Surrogate-model predictions for real and hypothetical materials (not first-principles results).

When KCl(001) covered by Y(0001) is calculated with ML-r2SCAN+rVV10 (remark: this method failed a lab check), the work of separation W_sep is 0.40 J m-2.
When Mg-terminated MgB2(0001) covered by Pt(001) is calculated with ML-r2SCAN+rVV10 (remark: this method failed a lab check), the work of separation W_sep is 4.75 J m-2.
When MoB(112) covered by Sb(0001) is calculated with ML-r2SCAN+rVV10 (remark: this method failed a lab check), the work of separation W_sep is 1.25 J m-2.
We ran ML-r2SCAN+rVV10 on Sb(0001) on NiGe(011) (MnP structure) (remark: this method failed a lab check) and found that its work of separation W_sep is 0.85 J m-2.